Estimated by a model fitted to DFT

At the ML-HSE06 level, interstitial Ni paired with Al substituting for Y at nearest-neighbour distance in cubic Y2O3 in Ia-3 shows a binding energy of the complex formed via Al_Y(0) + Ni_i(+1) → Al_Y–Ni_i(+1) of 0.79 eV. At the ML-predicted HSE06 level, a nearest-neighbor pair of iodine in place of one germanium atom and a carbon atom occupying a germanium site in germanium shows a pair binding energy (C_Ge(0) + I_Ge(+1) → C_Ge–I_Ge(+1)) of 0.82 eV. According to ML-HSE06, Ti on Si's site next to Zn on C's site in 4H-SiC has a stabilization energy of the pair in Ti_Si(0) + Zn_C(-2) → Ti_Si–Zn_C(-2) of 0.55 eV. At the ML-estimated HSE06 level, substitutional Hf on the Al site as a nearest neighbour of Y at a site normally held by Al in θ-Al2O3 shows a binding energy evaluated at mid-gap of 0.1 eV.